ML estimates for known or invented materials (not calculations)

an ML model of the study of a defect (r2SCAN, against HSE06's band edges) run on Ga14InAlSb16 (space group F-43m), Ti_Ga (remark: further charges may be stable) finished: defect formation energy at mid-gap under the most favorable growth conditions = 1.7 eV
ML-r2SCAN+rVV10 with HSE06 band edges run on P2S7 (space group P21/c), Br_S, defect formation energy minimized over growth conditions (remark: further charges may be stable) finished: defect formation energy at mid-gap = 1.5 eV